Surrogate-model predictions

Formula & Theory & Remark & Work of separation [J/m²] \\
\hline
P63/mmc Ta2GaC(0001) on Immm Rb2PtS2(011) & ML-r2SCAN+rVV10 & this method failed a lab check: work of separation & 0.6 \\
tetragonal dimolybdenum nitride (001)/rhombohedral antimony (01$\bar{1}$5) & ML-r2SCAN+rVV10 & - & 1.9 \\
tetragonal ditantalum silicide (112)/hexagonal cobalt (10$\bar{1}$1) & ML-r2SCAN+rVV10 & - & 4.5 \\
Pm-3m ScAl3(110) on I-42m Cu2CdGeSe4(103) & ML-r2SCAN+rVV10 & this method failed a lab check: work of separation & 1.7 \\
cubic strontium sulfide (100)/tetragonal yttrium phosphate (110) & ML-r2SCAN+rVV10 & - & 0.5 \\
face-centered cubic gold (100)/orthorhombic InSbS$_3$ (001) & ML-r2SCAN+rVV10 & this method failed a lab check: work of separation & 0.7 \\
cubic HoTl (110)/cubic potassium bromide (110) & ML-r2SCAN+rVV10 & this method failed a lab check: work of separation & 0.6 \\
rhombohedral calcium hexafluoroplatinate (11$\bar{2}$0)/chalcopyrite silver gallium telluride (101) & ML-r2SCAN+rVV10 & - & 0.6 \\
cubic HoTl (100)/tetragonal Sr$_2$ZnN$_2$ (001) & ML-r2SCAN+rVV10 & this method failed a lab check: work of separation & 2.2 \\
orthorhombic copper germanium telluride (121)/tetragonal NbPd$_3$ (112) & ML-r2SCAN+rVV10 & - & 2.2 \\
tetragonal diplatinum silicide (112)/cubic indium phosphide (100) & ML-r2SCAN+rVV10 & this method failed a lab check: work of separation & 2.2 \\
orthorhombic BaPd (010)/titanium disilicide (010) (Fddd) & ML-r2SCAN+rVV10 & - & 1.7 \\